Estimates, from a fitted model

# ML-estimated formation enthalpy [eV/atom]
CCaO2: -2.3
ZrTa2: -0.05
V7Y3: 0.04
AlNaSbO4F: -2.5
monoclinic TaNdBa2O6 (space group C2/m): -3.4
ZnNaN: -0.23
CeZn3: -0.36
Fe4La: 0.01